Machine-learning estimates, not calculations

Compound & Method & Remark & Result \\
\hline
hexagonal vanadium aluminum carbide (0001) deposited on cubic Pd₃Sn(110) & ML-estimated r2SCAN+rVV10 & - & work of separation (WoS) 4.1 J m⁻² \\
orthorhombic Gd₃GaO₆(110) deposited on orthorhombic silicon disulfide (010) & ML-estimated r2SCAN+rVV10 & - & work of separation (WoS) 0.29 J m⁻² \\
orthorhombic hafnium monosilicide (210) deposited on monoclinic Ni₅Ge₃(110) & ML-estimated r2SCAN+rVV10 & - & work of separation (WoS) 2.84 J m⁻² \\
C2/m NbAs2(20-1) on Fm-3m CeO2(111) & ML-estimated r2SCAN+rVV10 & this method failed a lab check: work of separation & work of separation (WoS) 1.09 J m⁻² \\
N-terminated tantalum nitride (0001) (tungsten carbide type) with an AgMg(110) overlayer & ML-estimated r2SCAN+rVV10 & this method has passed no lab check, and failed one on pairs that react & interfacial cleavage energy 3.34 J m⁻² \\
orthorhombic Cu₂SnTe₃(121) deposited on hexagonal hafnium(101̄1) & ML-estimated r2SCAN+rVV10 & - & work of separation (WoS) 2.67 J m⁻² \\
D022 NbGa₃(001) deposited on cubic niobium carbide (100) & ML-estimated r2SCAN+rVV10 & - & work of separation (WoS) 2.29 J m⁻² \\
Immm Na2PtO2(010) on Pn-3m SiC2N4(100) & ML-estimated r2SCAN+rVV10 & - & work of separation (WoS) 0.76 J m⁻² \\
hexagonal dysprosium(0001) deposited on tetragonal Hf₂Ge(101) & ML-estimated r2SCAN+rVV10 & - & work of separation (WoS) 2.73 J m⁻² \\
Fm-3m Co2FeSi(100) on R-3m Th3N4(0001) & ML-estimated r2SCAN+rVV10 & this method failed a lab check: work of separation & work of separation (WoS) 2.58 J m⁻² \\
orthorhombic Y₃TaO₇(110) deposited on rhombohedral RbHoS₂(101̄4) & ML-estimated r2SCAN+rVV10 & - & work of separation (WoS) 0.85 J m⁻² \\
tugarinovite-structured molybdenum dioxide (1̄01) with an iridium(001) overlayer & ML-estimated r2SCAN+rVV10 & this method has passed no lab check, and failed one on pairs that react & interfacial cleavage energy 2.41 J m⁻² \\
B2 YAg(100) deposited on tetragonal Ca₄Sb₂O(001) & ML-estimated r2SCAN+rVV10 & this method failed a lab check: work of separation & work of separation (WoS) 1.02 J m⁻² \\
monoclinic Ir₄Si₅(101̄) deposited on bcc tungsten(100) & ML-estimated r2SCAN+rVV10 & - & work of separation (WoS) 4.6 J m⁻² \\
trigonal tantalum hemicarbide (0001) deposited on orthorhombic gadolinium aluminate (110) & ML-estimated r2SCAN+rVV10 & this method failed a lab check: work of separation & work of separation (WoS) 2.12 J m⁻² \\
rhombohedral diyttrium carbide (0001) deposited on cubic ErAuSn(110) & ML-estimated r2SCAN+rVV10 & this method failed a lab check: work of separation & work of separation (WoS) 2.41 J m⁻² \\
hexagonal nickel antimonide (101̄0) deposited on orthorhombic ZrPtGe(101) & ML-estimated r2SCAN+rVV10 & - & work of separation (WoS) 2.38 J m⁻² \\
tetragonal TiAlN₂(110) [rock salt (100)] deposited on orthorhombic FeAl₆(100) & ML-estimated r2SCAN+rVV10 & - & work of separation (WoS) 1.77 J m⁻² \\
P63/mmc CaIn2P2(0001) on P-3m1 SrZn2As2(0001) & ML-estimated r2SCAN+rVV10 & - & work of separation (WoS) 1.2 J m⁻² \\
pyrochlore bismuth ruthenate (111) deposited on β-Zr₂N₂S(0001) & ML-estimated r2SCAN+rVV10 & this method failed a lab check: work of separation & work of separation (WoS) 2.43 J m⁻² \\
bcc lithium(110) deposited on cubic lead titanate (100) & ML-estimated r2SCAN+rVV10 & this method failed a lab check: work of separation & work of separation (WoS) 1.92 J m⁻² \\
cubic SrN₂O₆(100) deposited on tetragonal SmSF(001) & ML-estimated r2SCAN+rVV10 & - & work of separation (WoS) 0.34 J m⁻² \\
orthorhombic disilicon dinitride oxide (100) deposited on rhombohedral iridium trifluoride (011̄2) & ML-estimated r2SCAN+rVV10 & - & work of separation (WoS) 3.53 J m⁻² \\
B-terminated aluminium diboride-structured scandium diboride (112̄1) with a tantalum(110) overlayer & ML-estimated r2SCAN+rVV10 & this method has passed no lab check, and failed one on pairs that react & interfacial cleavage energy 5.24 J m⁻² \\